# Learned estimates of DFT results for possibly hypothetical materials

[ML-r2SCAN shifted to the HSE06 gap + SOC] AcPaN2Te (space group I4mm): refractive index n (λ = 589 nm) = 3.42
[ML-r2SCAN+rVV10 shifted to the HSE06 gap] S14H10Ag2N2O9 (space group C2/c): refractive index n (λ = 589 nm) = 1.94
[ML-r2SCAN shifted to the HSE06 gap] Li6Tl3P3Se8S4 (space group I-42m): refractive index n (λ = 589 nm) = 2.60
[ML-r2SCAN shifted to the HSE06 gap] RbKLi2O2 (space group Cm): refractive index n (λ = 589 nm) = 1.73
[ML-r2SCAN shifted to the HSE06 gap] Pd2HfO6 (space group P-31m): refractive index n (λ = 589 nm) = 2.90
[ML-r2SCAN shifted to the HSE06 gap] BaAc2H8 (space group Immm): refractive index n (λ = 589 nm) = 2.34
[ML-r2SCAN+rVV10 shifted to the HSE06 gap] MnPb2SnBr8 (space group P-4m2): refractive index n (λ = 589 nm) = 2.37
[ML-r2SCAN+rVV10 shifted to the HSE06 gap] Zr(NH3)F4 (space group P-62m): refractive index n (λ = 589 nm) = 1.58
[ML-r2SCAN shifted to the HSE06 gap] Li5SbS3I2 (space group Pnnm): refractive index n (λ = 589 nm) = 2.20
[ML-r2SCAN+rVV10 shifted to the HSE06 gap] Ba2BiInSe5 (space group Cmc21): refractive index n (λ = 589 nm) = 3.16
[ML-r2SCAN shifted to the HSE06 gap] K2SmF5 (space group Pnma): refractive index n (λ = 589 nm) = 1.48
[ML-r2SCAN shifted to the HSE06 gap] Ca2WO5 (space group C2/c): refractive index n (λ = 589 nm) = 2.10
[ML-r2SCAN shifted to the HSE06 gap] Ba2Sr2SbAsF12 (space group P-1): refractive index n (λ = 589 nm) = 1.64
[ML-r2SCAN+U shifted to the HSE06 gap] CaMn8V3Zn3O20 (space group P4mm): refractive index n (λ = 589 nm) = 2.33
[ML-r2SCAN shifted to the HSE06 gap] Ba3V2S8 (space group R-3m): refractive index n (λ = 589 nm) = 3.10
[ML-r2SCAN+U shifted to the HSE06 gap] BaSiS3 (space group C2/m): refractive index n (λ = 589 nm) = 2.25
[ML-r2SCAN+rVV10 shifted to the HSE06 gap] AuBr2 (space group P21/m): refractive index n (λ = 589 nm) = 3.18
[ML-r2SCAN+rVV10 shifted to the HSE06 gap] Na3Tl2Br5 (space group C2/m): refractive index n (λ = 589 nm) = 2.00
[ML-r2SCAN+rVV10 shifted to the HSE06 gap] V4Pb3SO16 (space group Pmma): refractive index n (λ = 589 nm) = 2.20
[ML-r2SCAN shifted to the HSE06 gap] Cr2TiO8 (space group Pmn21): refractive index n (λ = 589 nm) = 2.37
[ML-r2SCAN+rVV10 shifted to the HSE06 gap] Sr2ScO3Cl (space group P4/nmm): refractive index n (λ = 589 nm) = 1.90
[ML-r2SCAN shifted to the HSE06 gap] Ca2SnZrO6 (space group P21/c): refractive index n (λ = 589 nm) = 1.96
[ML-r2SCAN shifted to the HSE06 gap] K2CaP4O12 (space group P4/nbm): refractive index n (λ = 589 nm) = 1.59
[ML-r2SCAN+rVV10 shifted to the HSE06 gap] Pr3CBr5 (space group P-1): refractive index n (λ = 589 nm) = 2.45
[ML-r2SCAN shifted to the HSE06 gap] RhScO3 (space group R-3c): refractive index n (λ = 589 nm) = 2.61
[ML-r2SCAN+rVV10 shifted to the HSE06 gap] Tl3UGe2Se6 (space group C2/m): refractive index n (λ = 589 nm) = 4.42
[ML-r2SCAN shifted to the HSE06 gap] AgScZrS4 (space group Imma): refractive index n (λ = 589 nm) = 3.15
[ML-r2SCAN shifted to the HSE06 gap] RaF3 (space group R-3m): refractive index n (λ = 589 nm) = 2.04
[ML-r2SCAN shifted to the HSE06 gap] Ba3Ra3Nb4O16 (space group P4mm): refractive index n (λ = 589 nm) = 2.17
[ML-r2SCAN+U shifted to the HSE06 gap] Y2Mn3Pt3O14 (space group P-1): refractive index n (λ = 589 nm) = 2.89
[ML-r2SCAN+rVV10 shifted to the HSE06 gap] KAsP2O6 (space group P21): refractive index n (λ = 589 nm) = 1.67
[ML-r2SCAN shifted to the HSE06 gap] MgHfTi2O7 (space group P-1): refractive index n (λ = 589 nm) = 2.21